A fitted model's guesses (not simulated directly)

* I-42d MgGeP2(110) on Pca21 PtGeSe(010): ML-r²SCAN+rVV10 interface dipole -0.4 eV
* orthorhombic SrHfO3(001) on cubic CdS(110): ML-r²SCAN+rVV10 interface dipole -0.8 eV
* hexagonal PbI2(0001) on rhombohedral RbTmS2(0001), coincidence cell 3: ML-r²SCAN+rVV10 interface dipole 1.9 eV
* cubic BeSe(110) on tetragonal Ba4As2O(001): ML-r²SCAN+rVV10 interface dipole 0.9 eV
* hexagonal Nb5N6(0001) on tetragonal BaHfN2(001): ML-r²SCAN+rVV10 interface dipole 2.9 eV
* cubic NaBr(100) on orthorhombic Ca2SnO4(010): ML-r²SCAN+rVV10 interface dipole 0.0 eV
* rhombohedral Al2O3(01-12) on hexagonal YSF(0001): ML-r²SCAN+rVV10 interface dipole -0.8 eV
* trigonal La2O3(0001) on orthorhombic Si2N2O(110): ML-r²SCAN+rVV10 interface dipole -1.8 eV
* face-centered cubic Au(111) on pyrochlore Bi2Zr2O7(110): ML-r²SCAN+rVV10 interface dipole 0.8 eV
* orthorhombic BaPdS2(110) on cubic ZnSe(110): ML-r²SCAN+rVV10 interface dipole -1.6 eV
* cubic Xe(110) on orthorhombic GeS(001): ML-r²SCAN+rVV10 interface dipole -0.2 eV
* tetragonal HgCdTe2(001) [zincblende (100)] on cubic SrTiO3(110): ML-r²SCAN+rVV10 interface dipole 0.2 eV